formula; space group; case; theory; remark; transition level above valence band (+1/0) [eV]
LuSbO4; P2_1/c; V(O) defect; ML-r2SCAN with HSE06 band edges; further charges may be stable; 2.28
GaN; P6_3mc; Al(Ga) defect; ML-HSE06; further charges may be stable; 0.01
Cs2HgSnTe4; I-42m; Cs(Sn) defect; ML-HSE06; further charges may be stable; 0.44
Li2BeSiTe4; I-4; P(Si) defect; ML-HSE06; further charges may be stable; 1.21
KNdS2; R-3m; Ba on K's site; ML-HSE06; "further charges may be stable; 4f levels left out"; 3.07
Ba4SiB4SF23; P21/c; F on B's site; ML-DD-RSH-CAM; further charges may be stable; 2.42
Ba2MgHf2O7; P-42_1m; N(O) defect; ML-HSE06; further charges may be stable; 1.40
Y4SeS5; C2/m; Co on Y's site; ML-r2SCAN with HSE06 band edges; further charges may be stable; 0.40
Cu2ZnGeTe4; I-4; Mg(Cu) defect; ML-r2SCAN+rVV10 with HSE06 band edges; further charges may be stable; 0.53
RaMg2RuH8; P4_2/mmc; Ra(Ru) defect; ML-HSE06; further charges may be stable; 1.76
Sc2S3; C2/m; Ni(Sc) defect; ML-HSE06; further charges may be stable; 0.09
RaMgBiF; P4/nmm; V(F) defect; ML-DD-RSH-CAM; further charges may be stable; 1.38